Estimated by a model fitted to DFT

With ML-estimated r2SCAN+rVV10, we obtain for P6/mmm TaB2(0001) on P4/mbm V3B2(110) a work of separation (WoS) of 6.34 J/m2.